* NaVCl6 [C2/c]: ML-r²SCAN+rVV10 static dielectric constant 15.6
* CuC3N3H4Br [P2/m]: ML-r²SCAN and r²SCAN+rVV10 static dielectric constant 4.58
* SrSmGaO4 [Pna2_1]: ML-r²SCANh static dielectric constant 15.0
* K3VSe4 [Pbcn]: ML-r²SCAN and r²SCAN+rVV10 static dielectric constant 8.2
* Al2Zn2CdHg2O7 [I213]: ML-r²SCAN0 static dielectric constant 8.8
* K4OsO6 [R-3c]: ML-DFT (r2SCAN) static dielectric constant 10.0
* Rb2AcUTe4 [P2/m]: ML-r²SCAN and r²SCAN+rVV10 static dielectric constant 10.9
* Mg2HgZn2O5 [I-4m2]: ML-r²SCANh static dielectric constant 10.1
* NaSn2(TaO4)3 [R-3]: ML-DFT (r2SCAN) static dielectric constant 24.0
* KGe2Cr3O9 [P63/mmc]: ML-r²SCAN+U, with HSE06's ε∞ static dielectric constant 8.6
* CaAuF6 [R-3]: ML-r²SCAN and HSE06 static dielectric constant 5.42
* CuGeO3 [P-1]: ML-r²SCAN+U, with HSE06's ε∞ static dielectric constant 8.3
* NiCu2O3 [Pmmn]: ML-r²SCAN+U+rVV10, with HSE06's ε∞ static dielectric constant 10.6
* K2PbF6 [P-3m1]: ML-r²SCAN0 static dielectric constant 7.3
* Cd3InAg3Te3F6 [Fmm2]: ML-r²SCAN and r²SCAN+rVV10 static dielectric constant 14.4
* orthorhombic BiNbO4: ML-r²SCANh static dielectric constant 46.0
* BaSr2Sn3O9 [C2]: ML-DFT (r2SCAN) static dielectric constant 19.7
* K2VSbSe2S3 [Ama2]: ML-r²SCAN and r²SCAN+rVV10 static dielectric constant 8.6
* Zn3TeSe2 [I-4m2]: ML-r²SCAN and r²SCAN+rVV10 static dielectric constant 9.8
* HCrO2 [P-3m1]: ML-r²SCAN and PBEsol+U static dielectric constant 9.4
* Y3FeO6 [Cmc21]: ML-r²SCAN+U and HSE06 static dielectric constant 13.9
* TcP2O6 [Pa-3]: ML-DFT (r2SCAN) static dielectric constant 6.39
* CdZrO3 [Pm-3m]: ML-DFT (r2SCAN) static dielectric constant 118
* NpTiF6 [P-1]: ML-r²SCAN+U, with HSE06's ε∞ static dielectric constant 7.4
* BaFe(NO3)F2 [P6_3/m]: ML-DFT (r2SCAN) static dielectric constant 11.6
* Er2O2Se [P-421m]: ML-DFT (r2SCAN) static dielectric constant 16.1
* CaGa2O(BO3)2 [R-3c]: ML-DFT (r2SCAN) static dielectric constant 6.49
* Ba2AcZr3AsO8 [P4mm]: ML-DFT (r2SCAN) static dielectric constant 45.3
* Ba8SrNp2N11 [P4mm]: ML-DFT (r2SCAN) static dielectric constant 32.8
* Be6AlIn3As8 [P-1]: ML-DFT (r2SCAN) static dielectric constant 14.3
* K3Rb2Ge5B5O20 [P1]: ML-DFT (r2SCAN) static dielectric constant 6.33
* Sr2YAuS5 [Cmc2_1]: ML-DFT (r2SCAN) static dielectric constant 16.4